ML-DFT (r2SCAN) predicts that TeSO₅ [P1̄, No. 2] (T = 300 K) has an isotopically pure lattice thermal conductivity of 1.7 W/(m K). ML-DFT (r2SCAN) predicts that La₂SeS₂ [Pnma, No. 62] (temperature: 300) has a mean lattice thermal conductivity with one isotope of each element at 300 K by the Boltzmann equation in r2SCAN of 2.3 W/(m K). ML-DFT (r2SCAN) gives Cr₄Ga₅As₃Se₉ [Pmm2, No. 25] (T = 300 K) an isotopically pure lattice thermal conductivity of 12 W/(m K). ML-DFT (r2SCAN) gives NaZn₂AlS₄ [P2₁/c, No. 14] a mean lattice thermal conductivity with one isotope of each element at 300 K by the Boltzmann equation in r2SCAN of 2.3 W/(m K). ML-DFT (r2SCAN) predicts that In₂AlSb₃ [I4̄m2, No. 119] has a mean lattice thermal conductivity with one isotope of each element at 300 K by the Boltzmann equation in r2SCAN of 12 W/(m K). ML-r²SCAN+D4 gives Pb₂BiVO₆ [Cmc2₁, No. 36] (temperature: 300) a mean lattice thermal conductivity with one isotope of each element at 300 K by the Boltzmann equation in r2SCAN of 0.9 W/(m K). ML-DFT (r2SCAN) predicts that V₂Fe₂TeO₇ [P1̄, No. 2] (T = 300 K) has an isotopically pure lattice thermal conductivity of 4 W/(m K). ML-DFT (r2SCAN) predicts that K₂Zr₆O₁₃ [C2/m, No. 12] (T = 300 K) has an isotopically pure lattice thermal conductivity of 4 W/(m K). ML-r²SCAN+rVV10 gives Ca₂ZnCd₂Te₂Se₃ [P1, No. 1] (temperature: 300) a mean lattice thermal conductivity with one isotope of each element at 300 K by the Boltzmann equation in r2SCAN of 1.2 W/(m K). ML-DFT (r2SCAN) gives NaSi2N3 [P61] a mean lattice thermal conductivity with one isotope of each element at 300 K by the Boltzmann equation in r2SCAN of 26 W/(m K). ML-r²SCAN+rVV10 predicts that K₂La₉Cu₃Sn₃Se₂₂ [P1̄, No. 2] (T = 300 K) has an isotopically pure lattice thermal conductivity of 0.6 W/(m K). ML-DFT (r2SCAN) predicts that CsGdO₂ [R3̄m, No. 166] has a mean lattice thermal conductivity with one isotope of each element at 300 K by the Boltzmann equation in r2SCAN of 6 W/(m K). ML-DFT (r2SCAN) predicts that SrV₂Fe₂O₈ [P1, No. 1] (T = 300 K) has an isotopically pure lattice thermal conductivity of 2.3 W/(m K). ML-DFT (r2SCAN) predicts that MgAl2GaNi2O6 [P2] (temperature: 300) has a mean lattice thermal conductivity with one isotope of each element at 300 K by the Boltzmann equation in r2SCAN of 16 W/(m K). ML-DFT (r2SCAN) gives Na₈TaNb₇O₂₄ [R3, No. 146] (T = 300 K) an isotopically pure lattice thermal conductivity of 2.6 W/(m K). ML-r²SCAN+rVV10 gives Cs6InSb3 [P21/m] (at 300 K) an isotopically pure lattice thermal conductivity of 0.3 W/(m K). ML-r²SCAN+rVV10 predicts that dicalcium silicate (Ca₂SiO₄) [Pnma, No. 62] has a mean lattice thermal conductivity with one isotope of each element at 300 K by the Boltzmann equation in r2SCAN of 8 W/(m K). ML-r²SCAN+rVV10 predicts that Ca₂SnI₆ [R3, No. 146] (T = 300 K) has an isotopically pure lattice thermal conductivity of 0.6 W/(m K). ML-DFT (r2SCAN) gives Ba3YBi3 [R3c] (temperature: 300) a mean lattice thermal conductivity with one isotope of each element at 300 K by the Boltzmann equation in r2SCAN of 0.7 W/(m K). ML-DFT (r2SCAN) predicts that SrCaYBiO₆ [P1̄, No. 2] (T = 300 K) has an isotopically pure lattice thermal conductivity of 2.1 W/(m K). ML-DFT (r2SCAN) gives BeGa₂O₄ [Pnma, No. 62] (T = 300 K) an isotopically pure lattice thermal conductivity of 11 W/(m K). ML-DFT (r2SCAN) gives BaZn₂(AsO₄)₂ [Cm, No. 8] a mean lattice thermal conductivity with one isotope of each element at 300 K by the Boltzmann equation in r2SCAN of 1.2 W/(m K). ML-DFT (r2SCAN) predicts that MgAl₆SiAs₈ [C2/c, No. 15] has a mean lattice thermal conductivity with one isotope of each element at 300 K by the Boltzmann equation in r2SCAN of 25 W/(m K). ML-r²SCAN+rVV10 gives SnTeS [P2₁/c, No. 14] a mean lattice thermal conductivity with one isotope of each element at 300 K by the Boltzmann equation in r2SCAN of 0.9 W/(m K). ML-DFT (r2SCAN) predicts that Ba₄InGaO₉ [P4mm, No. 99] (T = 300 K) has an isotopically pure lattice thermal conductivity of 2.0 W/(m K). ML-DFT (r2SCAN) gives BAlO₃ [Pna2₁, No. 33] (T = 300 K) an isotopically pure lattice thermal conductivity of 13 W/(m K). ML-r²SCAN+rVV10 gives Cu₂MnGeTe₂S₂ [C2, No. 5] (T = 300 K) an isotopically pure lattice thermal conductivity of 4 W/(m K). ML-DFT (r2SCAN) predicts that ZrOSe [P2₁3, No. 198] (T = 300 K) has an isotopically pure lattice thermal conductivity of 9 W/(m K). ML-r²SCAN+rVV10 gives Cs₂MgS₂ [Ibam, No. 72] (temperature: 300) a mean lattice thermal conductivity with one isotope of each element at 300 K by the Boltzmann equation in r2SCAN of 1.1 W/(m K). ML-DFT (r2SCAN) predicts that melilite-type Er₂Be₂SiO₇ (T = 300 K) has an isotopically pure lattice thermal conductivity of 6 W/(m K). ML-DFT (r2SCAN) predicts that Sr₃Ge₂O₇ [Cmc2₁, No. 36] has a mean lattice thermal conductivity with one isotope of each element at 300 K by the Boltzmann equation in r2SCAN of 4 W/(m K). ML-DFT (r2SCAN) predicts that K2Ge2TaNbO10 [P21/c] (temperature: 300) has a mean lattice thermal conductivity with one isotope of each element at 300 K by the Boltzmann equation in r2SCAN of 1.8 W/(m K).